Estimates, from a fitted model

For each compound: ML-estimated refractive index; ML-estimated modulus of rigidity [gigapascals]; ML-estimated formation enthalpy [eV per atom]; ML-estimated volume per atom [Å^3]
TiMn2Si2O8: 1.94, 63, -2.84, 10.99
lithium aluminum fluoride LiAlF4: 1.37, 47.9, -3.72, 10.34
CaMnGeO4: 1.80, 46.7, -2.49, 13.06
Na3YSi3O9: 1.57, 38.2, -3.06, 13.35
Na3CoC6N6: 1.55, 10.7, -0.13, 15.96
SnH8N2F6: 1.44, 13.1, -1.44, 8.80
zirconium titanium oxide Zr0.85Ti0.15O2: 2.27, 88, -3.68, 11.34
Sr2MgH2C2O8: 1.65, 35.5, -2.32, 10.92
YAgSe2 [P21]: 2.79, 23.9, -1.38, 24.8
rubidium potassium oxide RbKO [Pnma]: 1.74, 11.1, -1.24, 22.6
CsSb8S3Se3F13: 2.15, 11.3, -1.66, 21.1
Cs2Cd2S3O12: 1.60, 18.1, -1.78, 15.91
FeCoB2MoO9: 2.03, 48.0, -2.05, 11.49
K2NaGdF6: 1.37, 21.5, -3.58, 16.56
magnesium lithium ruthenium oxide Mg0.03Li1.97RuO3: 2.68, 53, -1.76, 8.88
La3GaO6: 1.97, 49.4, -3.42, 15.77